Properties predicted by machine learning for known or invented materials.

With ML-hybrid DFT (HSE06), we obtain for orthorhombic LaNdO₃ [Pnma, orthorhombic] a static permittivity of 36.8.